ML estimates for possibly hypothetical materials (not calculations).

We ran ML-r²SCAN+rVV10 on Zn3P2S8 [P-3m1] and found that its bulk modulus is 29.8 GPa.
We ran ML-r²SCAN on the Y-Cu-Ga-Al compound YCuGa2Al [I-4m2] and found that its bulk modulus is 97 GPa.
When the Y-Zr-Cu-Bi compound YZr3Cu2Bi6 [P6422] is calculated with ML-r²SCAN+rVV10, the bulk modulus is 87 GPa.
We ran ML-r²SCAN on the Gd-Ga-Fe-Co compound Gd9Ga3FeCo [P-43m] and found that its bulk modulus is 53 GPa.
We ran ML-r²SCAN on YBiO3 [C2/c] and found that its bulk modulus is 65 GPa.
When the Al-Pb compound Al12Pb [I4/mmm] is calculated with ML-r²SCAN, the bulk modulus is 78 GPa.
When cobalt lanthanum telluride (CoLaTe2) [P3m1] is calculated with ML-r²SCAN+rVV10, the bulk modulus is 42.5 GPa.
When rubidium lithium thorium telluride (Rb2Li2ThTe5) [P-1] is calculated with ML-r²SCAN+rVV10, the bulk modulus is 20.5 GPa.